Machine-learning estimates, not calculations

When Li3N(10-10) on Cs2PbCl6(110) is calculated with ML-estimated r2SCAN+rVV10, the separation work is 1.22 J m⁻². When Nb3Si(110) on ZnO2H2(001) is calculated with ML-estimated r2SCAN+rVV10 (remark: this method failed a lab check: work of separation), the separation work is 2.51 J m⁻². When ZrC(100) on MgAu(100) is calculated with ML-estimated r2SCAN+rVV10, the separation work is 2.81 J m⁻². We ran ML-estimated r2SCAN+rVV10 on PtCoO2(01-12) on Ba2ZrO4(001) (remark: this method failed a lab check: work of separation) and found that its separation work is 0.84 J m⁻². When NbAs(101) on CrB(010) is calculated with ML-estimated r2SCAN+rVV10, the separation work is 3.84 J m⁻². We ran ML-estimated r2SCAN+rVV10 on hexagonal Co(10-10) on trigonal SiO2(10-10) (remark: this method failed a lab check: work of separation) and found that its separation work is 2.59 J m⁻². When Ni3P(100) on YZn(111) is calculated with ML-estimated r2SCAN+rVV10, the separation work is 3.38 J m⁻². When Pm-3m LiTl(100) on P63/mcm Nb5N6(10-12) is calculated with ML-estimated r2SCAN+rVV10, the separation work is 2.03 J m⁻². When CuAl2(110) on InSe(0001) [P-6m2] is calculated with ML-estimated r2SCAN+rVV10 (remark: this method failed a lab check: work of separation), the separation work is 0.47 J m⁻². We ran ML-estimated r2SCAN+rVV10 on MgI2(01-11) on BaH2(100) and found that its separation work is 0.79 J m⁻². When YbSi2(11-20) on Ni3Sn4(100) is calculated with ML-estimated r2SCAN+rVV10, the separation work is 2.74 J m⁻². When K(100) on CeO2(110) is calculated with ML-estimated r2SCAN+rVV10 (remark: this method failed a lab check: work of separation), the separation work is 0.82 J m⁻². We ran ML-estimated r2SCAN+rVV10 on Cu3Au(111) on CdCN2(01-12) (remark: this method failed a lab check: work of separation) and found that its separation work is 0.86 J m⁻². We ran ML-estimated r2SCAN+rVV10 on NbO(100) on NbRuSb(100) (remark: this method failed a lab check: work of separation) and found that its separation work is 3.34 J m⁻². We ran ML-estimated r2SCAN+rVV10 on Pna21 ZnCl2(100) on I41/amd CaCrO4(100) and found that its separation work is 0.76 J m⁻². When BaS(100) on B6P(10-11) is calculated with ML-estimated r2SCAN+rVV10, the separation work is 0.99 J m⁻². When Fm-3m Pd(111) on Pm-3n W(111) is calculated with ML-estimated r2SCAN+rVV10, the separation work is 5.57 J m⁻². We ran ML-estimated r2SCAN+rVV10 on LaYO3(110) on CaCrO4(110) and found that its separation work is 1.26 J m⁻². When PtGe2(010) on BaAg5(0001) is calculated with ML-estimated r2SCAN+rVV10, the separation work is 1.72 J m⁻². When Pd3Sn(110) on CeO2(110) is calculated with ML-estimated r2SCAN+rVV10 (remark: this method failed a lab check: work of separation), the separation work is 1.78 J m⁻². When ScNbO4(110) on GdAlO3(001) is calculated with ML-estimated r2SCAN+rVV10, the separation work is 2.54 J m⁻². When R32 Ni3S2(21-31) on Fd-3m HfMo2(111) is calculated with ML-estimated r2SCAN+rVV10, the separation work is 3.54 J m⁻². When Cu3Ge(100) on SnO2(100) is calculated with ML-estimated r2SCAN+rVV10 (remark: this method failed a lab check: work of separation), the separation work is 1 J m⁻². When R-3m Ti5Al2C3(0001) on P63/mmc Nb2AlC(0001) is calculated with ML-estimated r2SCAN+rVV10, the separation work is 5.1 J m⁻².